However they are worded, all statements below give machine-learned estimates of the named method's results, not calculations or measurements. Some random noise has been added.

The ML-predicted HSE06 prediction for the pairing energy (isolated neutral defects minus neutral pair, positive if bound) of the Se-on-Si substitution directly beside the Zn-on-Ge substitution in SiGe (F-43m) is about 2.4 eV.
If you need the pairing energy (isolated neutral defects minus neutral pair, positive if bound) for the 1NN complex of the Ag interstitial with Li substituting for Si in silicon, ML-predicted HSE06 gives 3.55 eV.
Turning to the Pt_i defect held at the CV complex in Si (remark: all defects neutral), the ML-predicted HSE06 binding energy of the added interstitial amounts to about 5.6 eV.
Applied to the 1NN complex of Sn substituting for Ge with the Ta_Ge substitutional defect in Ge (Fd-3m), ML-predicted HSE06 gives the binding energy (energy released when two neutral defects form a neutral pair) as about 0.1 eV.
For Nb at a site normally held by Ge next to an interstitial Ni atom in SiGe, ordered as zinc blende (the real alloy is random), the ML-predicted HSE06 defect-pair binding energy (all species neutral, positive for attraction) is about 2.1 eV.
Q: What is the ML-predicted HSE06 binding energy (neutral pair relative to its separate neutral parts, positive if bound) for Ge (Fd-3m) containing a single O interstitial and the Ag-on-Ge substitution as nearest neighbours? A: about 0.6 eV.
We report the ML-predicted HSE06 defect-pair binding energy (all species neutral, positive for attraction) for a pair of adjacent defects in SiGe comprising an interstitial B atom and the Al_i defect as about 1.54 eV.
The ML-predicted HSE06 prediction for the pair stabilization energy (energy saved by combining two neutral defects into a neutral complex) of one Au atom in an interstitial position and Se on a host lattice site in adjacent positions in the silicon lattice is 1.01 eV.
In the ML-predicted HSE06 description of the nearest-neighbour pair of substitutional Li on the Si site and substitutional Ru on the Si site in SiGe (F-43m), the neutral complex binding energy is 1.0 eV.
The entry for the Co_i defect held at a vacancy with one Be on neighbouring lattice sites in silicon records the ML-predicted HSE06 neutral-interstitial binding energy as 3.5 eV.
Result for the first-neighbour pair formed by one W atom in an interstitial position and Pd at an interstitial site in SiGe, ordered as zinc blende (the real alloy is random), ML-predicted HSE06 level, complex binding energy (sum of the two neutral formation energies minus that of the neutral pair): 1.2 eV.
With ML-predicted HSE06, the cluster binding energy (isolated neutral vacancy and dopants minus the neutral cluster) for a vacancy whose nearest neighbours include one Mg and three Al in silicon is 4.97 eV.
For interstitial C attached to a single Te3V defect in silicon (remark: all defects neutral), the binding energy of the added interstitial at the ML-predicted HSE06 level of theory is 1.0 eV.
System: the ZnSn3V complex in germanium; functional: ML-predicted HSE06; total binding energy (fully separated minus clustered, neutral charge states throughout): 3.0 eV.
If ML-predicted HSE06 is used for the nearest-neighbour configuration of Cr at an interstitial site and a substitutional Mn atom in silicon, the resulting binding energy (drop in energy from two distant neutral defects to one neutral pair) is 2.6 eV.
System: Te on the Si sublattice and a substitutional Sb atom in adjacent positions in the silicon lattice; functional: ML-predicted HSE06; neutral complex binding energy: 0.3 eV.
Our ML-predicted HSE06 estimate of the interstitial binding energy (relative to the existing neutral cluster and a distant neutral interstitial, positive if bound) for the defect in Ge made by adding an interstitial Fe atom to a complex of one vacancy and two Ga on adjoining lattice sites is about 3.00 eV.
